Ag<sub>5</sub>AuF<sub>6</sub> (C2/m) by ML-r2SCAN shifted to the HSE06 gap → coefficient of direct absorption for 589 nm light 0.1 per μm